Surrogate-model predictions

A nearest-neighbor pair of Si replacing a Mo atom and La substituting for Mo in molybdenite (MoS2) [P63/mmc] was studied in estimated HSE06, where its binding energy of the pair in charge state 0 equals 1.11 eV.
B occupying one Al site directly beside the Co_i defect in corundum (Al2O3) was studied in estimated HSE06, where its binding energy (attraction positive) for B_Al(0) + Co_i(+3) → B_Al–Co_i(+3) equals 1.48 eV.
Li on Al's site next to interstitial Al in wurtzite AlN [P63mc] was studied in ML-estimated HSE06, where its complex binding energy, Li_Al(-2) + Al_i(+2) → Li_Al–Al_i(0) equals 3.74 eV.
The Si_Ge-Cr_i complex in rutile GeO2 [P42/mnm] was studied in ML-estimated HSE06, where its binding energy, neutral complex from neutral partners equals 0.21 eV.
A complex of substitutional K on the Si sublattice and a F_i interstitial in 4H-SiC was studied in surrogate HSE06, where its binding energy (positive if they attract) (K_Si(-1) + F_i(+1) → K_Si–F_i(0)) equals 2.44 eV.
Interstitial Fe paired with Y at a site normally held by Ga at nearest-neighbour distance in β-Ga2O3 was studied in ML-estimated HSE06, where its complex binding energy, Y_Ga(0) + Fe_i(+1) → Y_Ga–Fe_i(+1) equals 0.02 eV.
Within ML-HSE06, an As_C substitution paired with antimony in place of one carbon atom in diamond (C) is found to have a binding energy at E_F = the valence band's top of -3.7 eV.
A single B atom replacing Si as a nearest neighbour of the Zn_Si substitutional defect in low quartz (SiO2) was studied in ML-estimated HSE06, where its energy lowering upon pairing, B_Si(0) + Zn_Si(-1) → B_Si–Zn_Si(-1) equals 1.42 eV.